formula & space group & theory & Fröhlich coupling constant α for holes \\
\hline
tetragonal MgGaAlO4 & No. 91 & ML-r²SCAN & 4.2 \\
orthorhombic Sr2ZnAs2 & No. 36 & ML-r²SCAN & 0.82 \\